Approximate values: calculated results with some random noise added.

In the approximate r2SCAN meta-GGA description of Ga migration by the vacancy mechanism in Ti (P63/mmc, hcp, on Ti's site, paired with a vacancy of Ti), the upper bound on the 3D migration barrier is 0.79 eV.
Method: approximate HSE06+SOC; property: bulk-to-site segregation energy; structure: P_Si in the film at the a-Ti0.50Si0.50/Si interface (sample 6, site 10, neighbors: 4 Ti, 4 Si); value: -0.8 eV.
In this work, the metastable double acceptor level (−/2−) above Ev for the vacancy-vacancy pair (V(S)–V(S)) in 2H-MoS2 (P63/mmc, No. 194) (remark: v_S–v_S(-2) may not be converged) at the approximate HSE06 hybrid DFT level is 1.33 eV.
We consider the P-6m2 WN(10-10)/F-43m AlP(110) contact (remark: this method failed a lab check: a barrier's change between two metals on one substrate), for which the approximate r²SCAN+rVV10 with HSE06 band edges p-type barrier height is 1.65 eV.
Based on approximate r2SCAN meta-GGA, the Eb (solute–vacancy, positive = attractive) for V(Mo)-mediated Ag(Mo) diffusion in bcc Mo (Im-3m, No. 229) is estimated at 0.5 eV.
Question: For Al0.875Ga0.125N/Al0.5Ga0.5N on AlN(0001), what is the CBM of Al0.5Ga0.5N relative to Al0.875Ga0.125N in approximate HSE06+SOC? Answer: -0.6 eV.
In approximate HSE06 hybrid DFT, the transition level (3−/5−) above Ev associated with the magnesium-tungsten pair (Mg(Hf)–W(Hf)) in ordered Hf0.5Zr0.5O2 (Pc, No. 7, alloy in an ordered configuration) (remark: some electrons of Mg_Hf–W_Hf(-5) may be the host's own; Mg_Hf–W_Hf(-5) may not be converged) is about 5.16 eV.
